Estimates for ideal, clean interfaces

When Pt3Ge2(001) (Pnma) deposited on YGa2(0001) (P6/mmm) is calculated with ML-r2SCAN+rVV10, the work of separation per unit area is 2.84 J m⁻². We ran ML-r2SCAN+rVV10 on MnAl(001) (P4/mmm) deposited on Na2Te(111) (Fm-3m) (remark: this method failed a lab check: work of separation) and found that its work of separation per unit area is 0.56 J m⁻². When Sc-terminated ScB2(11−21) with a V(110) overlayer is calculated with ML-r2SCAN+rVV10 (remark: this method has passed no lab check, and failed one on pairs that react), the interface separation energy is 3.15 J m⁻². When NiAl(110) (Pm-3m) deposited on TaN(10-11) (P-62m) is calculated with ML-r2SCAN+rVV10, the work of separation per unit area is 2.67 J m⁻². We ran ML-r2SCAN+rVV10 on I4/mcm CuAl2(110) on Pm-3m SmRh(110) and found that its work of separation per unit area is 2.79 J m⁻². When I4/mmm VNi3(101) on P-3m1 BaMg2Bi2(0001) is calculated with ML-r2SCAN+rVV10 (remark: this method failed a lab check: work of separation), the work of separation per unit area is 2.58 J m⁻². When La(0001) (P63/mmc) deposited on TaC(100) (Fm-3m) is calculated with ML-r2SCAN+rVV10, the work of separation per unit area is 2.45 J m⁻². When Mn2Au(001) (I4/mmm) deposited on Cu15Si4(110) (I-43d) is calculated with ML-r2SCAN+rVV10, the work of separation per unit area is 2.98 J m⁻². We ran ML-r2SCAN+rVV10 on CrB4(101) (Pnnm) deposited on ZrGe(110) (Pnma) and found that its work of separation per unit area is 2.45 J m⁻². When Rb2Se3(110) (Cmc21) deposited on Zn2V2O7(110) (C2/m) is calculated with ML-r2SCAN+rVV10, the work of separation per unit area is 0.64 J m⁻². When Mo2N(100) (I41/amd) deposited on CrB(111) (Cmcm) is calculated with ML-r2SCAN+rVV10, the work of separation per unit area is 3.85 J m⁻². When CuSe2(010) (Pnnm) deposited on CoGe2(111) (Cmce) is calculated with ML-r2SCAN+rVV10, the work of separation per unit area is 1.01 J m⁻².